| Crystal | Space group | System | Method | E_f [eV] |
|---|---|---|---|---|
| dizinc titanate | Pbam | neutral missing oxygen atom, μ_O at the O-rich limit | ML-r²SCAN | 4.70 |
| Be15NiO16 | P1 | neutral missing nickel atom, μ_Ni at the Ni-rich limit | ML-r²SCAN | 2.48 |
| YInB4 | Pbam | neutral missing boron atom, μ_B at the B-rich limit | ML-r²SCAN | 1.41 |
| Ni18GaO38 | R-3 | neutral missing oxygen atom, μ_O at the O-rich limit | ML-r²SCAN | 0.54 |